A fitted model's guesses for known or invented materials:

ML-r2SCAN+rVV10 predicts that cubic zinc selenide (110) with a tin selenide (111) [Cmcm] overlayer (remark: this method failed a lab check) has a work of separation of 0.4 J/m².
ML-r2SCAN+rVV10 gives C2/c Nb2O5(100) on P63mc InN(10-10) (remark: this method failed a lab check) a work of separation of 1.3 J/m².